Estimates, from a fitted model

Columns: ML-estimated phononic thermal conductivity [W/(m K)]; ML-estimated highest phonon frequency [cm-1]; ML-estimated melting point T_m [K]
GdPt$_{0.288}$P$_{0.432}$Bi$_{1.91}$ 1.3 230 1173
K$_2$SiAs$_2$ 1.3 476 1029
K$_6$InSb$_3$ (#11) 0.46 197 976
Rb$_6$GaSiTe$_{18}$ 0.37 336 790
CsSe 0.55 212 890
Ta$_{0.81}$Si$_{0.15}$Co$_{0.85}$Sn 3.7 343 1559
V$_2$Tl$_4$S$_{11}$ 0.8 520 831
BeZn$_2$Sb$_2$ 3.7 393 997
VTa$_4$Sn$_8$ (#194) 1.9 249 1415
Sr$_2$CaP$_2$ 2.2 243 1649
NbIrRu$_2$ 16 216 2346
K2FeSe2O14 1.2 1025 479
NaCdP 1.7 247 1144